Values estimated by a neural network for known or invented materials.

Cs15TlPt8H16F64 (C2) | ML-HSE06 | predicted bandgap energy: 3.63 eV
Rb2CS3 (C2/c) | ML-DD-RSH-CAM with spin-orbit coupling | predicted bandgap energy: 4.48 eV
FrLi4Pm2Ni4 (P-1) | ML-HSE06 (remark: 4f levels left out) | predicted bandgap energy: 0.00 eV
YTa(PO4)2(SeO4) (I4mm) | ML-HSE06 | predicted bandgap energy: 4.42 eV